Machine-learning estimates, not calculations

Calculations on the As_O-Sn_Hf pair in monoclinic HfO2 with ML-HSE06 (remark: shallow levels aren't counted) yield a +3/+1 thermodynamic level (from VBM) of 2.18 eV.